Machine-learning estimates, not calculations

polar orthorhombic HfO2, nearest-neighbor pair of a H_i interstitial and Si replacing an O atom by surrogate HSE06 -> charge-neutral pair binding energy 3.26 eV